# Values estimated by a neural network for known or invented materials (not simulated directly)

LaAl0.5Y0.5O3/CaHfO3 on Ba0.5Sr0.5Zr0.5Ti0.5O3(001); an ML model of a dielectric-dependent hybrid with spin–orbit coupling (remark: this method failed a lab check); hole barrier from LaAl₀.₅Y₀.₅O₃ into CaHfO₃: 0.45 eV
a-As-Se-Ga (38 at.% Se and 10 at.% Ga, balance As); ML-r2SCAN+D3 (remark: a learned potential made the glass); formation energy: -0.09 eV per atom
interface between GaV and a-HfO₂; ML-r²SCAN (remark: a learned potential made the glass); work of separation with slabs frozen at the interface geometry: 1.03 J m-2
ScVO₄ (I4₁/a), Si_V; ML-HSE06 (remark: further charges may be stable); (0/−1) defect level above the top of the valence band: 0.80 eV
Ni₅ZnTe (P4/mmm), Zn/Te site exchange, charge: 0; ML-r2SCAN+rVV10; site-exchange energy for two neighboring atoms: 1.52 eV
La in Ag at 650 K; ML-r²SCAN; GB segregation free energy: -0.92 eV
Ni₂Ge/CdTe (001) contact; ML-r²SCAN; interfacial energy: 1.10 J m-2
GaAs/GaAs₀.₃₇₅P₀.₆₂₅ heterojunction, pseudomorphic on GaAs(110); ML-HSE06 with spin–orbit coupling (remark: this method failed a lab check); hole barrier from GaAs into GaAs₀.₃₇₅P₀.₆₂₅: 0.19 eV
Lu₂Cu₂In (P4/mbm); ML-r²SCAN; modulus of rigidity (G): 39.6 GPa
Ti5Ge3 on Si(111); ML-r²SCAN; interfacial energy: 0.66 J m-2
Li8N2Se (Immm); ML-r²SCAN; E_form: -0.73 eV per atom
K₂S₃ (100)/BaPd (010) junction; ML-r2SCAN+rVV10 (remark: this method failed a lab check); ideal work of separation (W_sep): 1.02 J m-2
SrThO3 (Pnma); ML-r²SCAN; isotopically pure average lattice thermal conductivity at 300 K (r2SCAN, BTE): 2.25 W/m·K
BiCrGeO₆ (P4₂nm), at a temperature of 300 K; ML-r2SCAN+U; lattice thermal conductivity κ_l in the absence of isotopic disorder: 17.0 W/m·K
HfGa (Pnma), (2 1 1) surface; ML-PBEsol; specific surface energy: 1.93 J m-2
Rh2Ni3Ge (P-3m1); ML-r²SCAN; bulk elastic modulus: 222 GPa
La3SbAg (Cmcm); ML-r²SCAN; free-carrier plasma frequency: 2.20 eV
V (110) on top of CaO (110); ML-r2SCAN+rVV10 with HSE06 band edges; Schottky barrier Φ_n: 1.17 eV
V₂BrClF₄ (P2₁/m); ML-r2SCAN+U+rVV10; estimated band gap: 1.23 eV
Zr3Sr on amorphous ZrO2 with 2 O/nm² between them; ML-r²SCAN (remark: a learned potential made the glass; this method failed a lab check); EWF: 3.51 eV
HfNiAl₄ (Cmcm); ML-r²SCAN; estimated band gap: 0.00 eV
amorphous silicon boron aluminum oxide (Si₀.₈₃B₀.₁₂Al₀.₀₅O₁.₉₁₅); ML-r2SCAN with HSE06's shift (remark: a learned potential made the glass; this method failed a lab check); estimated E_Tauc: 7.92 eV
Ni₃Ge (Pmmn), (0 1 1) surface; ML-PBEsol; E_vac − E_F: 4.79 eV
Sr₂SnTe₃ (P-1); ML-r2SCAN+rVV10; isotopically pure average lattice thermal conductivity at 300 K (r2SCAN, BTE): 1.21 W/m·K